Calculated results with some random noise added

| Compound | Symmetry | Case | Functional | Remark | Result |
|---|---|---|---|---|---|
| IGZO | P2/m | Mg substituting for Zn paired with Si substituting for Ga, ordered alloy structure | approximate HSE06 | - | binding energy (positive if they attract) (between neutral defects) -0.05 eV |
| CuAu-I ordered In0.5Ga0.5As | - | Si substituting for Ga paired with Si substituting for Ga, ordered alloy structure | approximate HSE06 | Si_Ga–Si_Ga(+2) can rearrange into a lower defect | binding energy (positive if they attract) (Si_Ga(+1) + Si_Ga(+1) → Si_Ga–Si_Ga(+2)) -0.39 eV |
| lanthanum aluminum oxide | R-3c | Ga_i diffusion, rhombohedral, triply positive | approximate r2SCAN | - | migration barrier (along [1 2 -1]) 0.67 eV |
| indium(III) phosphide | - | N substituting for P paired with Si substituting for In | approximate HSE06 | - | binding energy (positive if they attract) (between neutral defects) 0.34 eV |
| m-hafnium dioxide | - | N substituting for O paired with Sn substituting for Hf | approximate HSE06 | - | binding energy (positive if they attract) (N_O(+2) + Sn_Hf(0) → N_O–Sn_Hf(+2)) 0.69 eV |
| silicon | - | Ge on a lattice site paired with Te on a lattice site | approximate HSE06 | - | binding energy (positive if they attract) (Ge_Si(0) + Te_Si(+1) → Ge_Si–Te_Si(+1)) -0.17 eV |
| h-boron nitride | - | Be substituting for B paired with C substituting for B | approximate HSE06 | - | binding energy (positive if they attract) (Fermi level at mid-gap) 1.53 eV |
| yttrium(III) oxide | Ia-3 | Zr_i diffusion, bixbyite, net charge +4 | approximate r2SCAN | r2SCAN's barrier changed by -0.51 eV from the smaller supercell to the larger, so it may not be converged in the cell's size; In r2SCAN a form with the displaced host atom further from the guest, or the host further rearranged, lies up to 0.5 eV below the lowest compact form | migration barrier (in all three dimensions) 2.08 eV |
| magnesia | - | F substituting for O paired with an O vacancy | approximate HSE06 | at or just beyond a band edge in HSE06 | transition level below conduction band (+1/0) -0.56 eV |
| gallium antimonide | - | Be substituting for Ga paired with Si substituting for Sb | approximate HSE06 | - | binding energy (positive if they attract) (Be_Ga(-1) + Si_Sb(-1) → Be_Ga–Si_Sb(-2)) -0.53 eV |
| monoclinic gallia | - | Al substituting for Ga paired with Ca substituting for Ga | approximate HSE06 | - | binding energy (positive if they attract) (Fermi level at mid-gap) 0.15 eV |
| hexagonal lanthanum(III) oxide | P-3m1 | Ge substituting for La paired with a La vacancy | approximate HSE06 | some electrons of Ge_La–v_La(-6) may be the host's own; Ge_La–v_La(-6) may not be converged; Ge_La–v_La can rearrange into a lower defect; the host may rearrange around Ge_La–v_La(-6) | binding energy (positive if they attract) (Ge_La(-3) + v_La(-3) → Ge_La–v_La(-6)) -1.02 eV |